Machine-learning estimates, not calculations

ML-estimated HSE06 predicts that P substituting for Ga next to a N monovacancy in wurtzite gallium nitride (P63mc, #186) (remark: shallow levels aren't counted) has an acceptor ionization energy (1−/0) of 3.14 eV.

ML-predicted HSE06 predicts that Bi substituting for Si next to N substituting for Si in 4H-silicon carbide (remark: shallow levels aren't counted) has a (2−/1−) level relative to the valence band maximum of 2.83 eV.

ML-estimated HSE06 gives B on Hf's site next to Sc on Hf's site in monoclinic HfO2 (P21/c) (remark: shallow levels aren't counted) a (0/1+) level relative to the valence band maximum of 0.67 eV.

ML-estimated HSE06 gives substitutional O next to a native C interstitial in diamond (carbon) (remark: shallow levels aren't counted) an acceptor ionization energy (1−/0) of 3.72 eV.

ML-predicted HSE06 predicts that C substituting for O next to Be in an interstitial position in θ-aluminum oxide (remark: shallow levels aren't counted) has a (4+/5+) level relative to the valence band maximum of 0.86 eV.

ML-HSE06 predicts that B on N's site next to Ga on B's site in h-BN (P63/mmc) (remark: shallow levels aren't counted) has a (2−/1−) level relative to the valence band maximum of 4.49 eV.

estimated HSE06 gives substitutional Sc next to a monovacancy in silicon-I (remark: shallow levels aren't counted) a (0/1+) level relative to the valence band maximum of 0.17 eV.

ML-estimated HSE06 predicts that As substituting for O next to Sr substituting for Zr in baddeleyite (zirconium dioxide) (remark: shallow levels aren't counted) has an acceptor ionization energy (1−/0) of 2.68 eV.